{"formula": "a-(ZrO2)0.682(Ta2O5)0.136(TiO2)0.182", "xc": "ML-r²SCAN with HSE06's shift", "remark": "a learned potential made the glass; this method failed a lab check", "estimated Tauc band gap [eV]": 4.5}
{"formula": "amorphous Al66Sb13Sc10La11 oxide", "xc": "an ML model of a learned potential", "density [g/cm³]": 3.8}
{"formula": "Hf contact on AlGaN2(000-1)", "xc": "ML-r2SCAN meta-GGA", "specific interface energy γ_i [J/m2]": -2.8}
{"formula": "Pb(111)–V-terminated V3Si(111) interface", "xc": "ML-r²SCAN+rVV10", "remark": "this method failed a lab check", "work of interfacial separation per unit area [J/m2]": 2.2}
{"formula": "Zr2TaRh3", "sg": "Immm", "xc": "ML-r2SCAN meta-GGA", "plasma energy [eV]": 3.5}
{"formula": "LaNi2(110) [Fd-3m]/Ba2MgWO6(111) [Fm-3m] junction", "xc": "ML-r²SCAN+rVV10", "remark": "this method failed a lab check", "interface separation energy [J/m2]": 1.9}
{"formula": "Sc3GaC", "sg": "Pm-3m", "xc": "ML-r2SCAN meta-GGA", "remark": "without LO-TO splitting", "maximum zone-center phonon frequency (no LO-TO splitting) [cm⁻¹]": 468}
{"formula": "DyCuOSe", "sg": "P4/nmm", "case": "(001) surface, from the bulk band edges", "xc": "ML-r2SCAN meta-GGA", "remark": "4f levels left out", "E_vac − E_VBM [eV]": 5.1}
{"formula": "MnI2 in bilayer form", "xc": "ML-r²SCAN+rVV10", "remark": "this method failed a lab check", "separation work [J/m2]": 0.20}
{"formula": "scheelite-type SrCrO4", "case": "at 300 kelvin", "xc": "ML-r2SCAN meta-GGA", "phonon thermal conductivity of the isotopically pure crystal [W m⁻¹ K⁻¹]": 2.7}
{"formula": "NiPt4Au", "sg": "P4/mmm", "xc": "ML-r2SCAN meta-GGA", "G [GPa]": 64}
{"formula": "a-Nb14As37Te49", "xc": "ML-r²SCAN+rVV10", "remark": "a learned potential made the glass", "per-atom formation energy [eV atom⁻¹]": -0.1}
{"formula": "Dy2O2Te(102) [I4/mmm]/NaCl(100) [Fm-3m] junction", "xc": "ML-r²SCAN+rVV10", "remark": "this method failed a lab check", "interface separation energy [J/m2]": 0.6}
{"formula": "Lu3InO6", "sg": "Cm", "xc": "ML-r2SCAN meta-GGA", "direction-averaged coefficient of linear thermal expansion (CLTE) at 300 K [×10⁻⁶ K⁻¹]": 7}
{"formula": "Cu(111)–Sn-terminated SrSnO3(010) interface", "xc": "ML-r²SCAN+rVV10 with HSE06 band edges", "n-SBH [eV]": 1.0}
{"formula": "Cu3NbSe2S2", "sg": "Cmm2", "case": "Mg on Cu's site, in the growth that favours it most", "xc": "ML-r²SCAN with HSE06 band edges", "remark": "further charges may be stable", "formation energy ΔE_f with the Fermi level at the center of the bandgap [eV]": 1.7}
{"formula": "Tb2Mg2Zr3Bi2Sb3", "sg": "Pmm2", "xc": "ML-r²SCAN+rVV10", "bulk elastic modulus [GPa]": 80}
{"formula": "β-Al0.75In0.25GaO3/β-(Al0.75In0.25)2O3 interface on a (001) β-Al0.5Ga1.5O3 substrate", "xc": "an ML model of a dielectric-dependent hybrid with spin–orbit coupling", "remark": "this method failed a lab check", "valence-band edge of the first layer above that of the second layer [eV]": 0.2}
{"formula": "Zr3TaTe8", "sg": "R-3m", "xc": "ML-r²SCAN+rVV10", "G [GPa]": 17}
{"formula": "9R Cu", "case": "dilute Al impurity", "xc": "ML-r²SCAN+rVV10", "solution energy relative to the elemental solute [eV]": -0.7}
{"formula": "amorphous Al42Y41Si17 oxide", "xc": "an ML model of a learned potential", "density [g/cm³]": 3.9}
{"formula": "CdZn3Se4", "sg": "Amm2", "case": "Va_{Se}", "xc": "ML-HSE06 hybrid DFT", "remark": "further charges may be stable", "trap level E_t − E_v (+/0) [eV]": 1.0}
{"formula": "AuSn(10-10) [P63/mmc] deposited on RbLaO2(10-11) [R-3m]", "xc": "ML-r²SCAN+rVV10 with HSE06 band edges", "remark": "this method failed a lab check", "n-SBH [eV]": 2.0}
{"formula": "Mg8CdSe8S", "sg": "P-4", "xc": "ML-r2SCAN meta-GGA", "hole effective mass m_p* [m_0]": 1.5}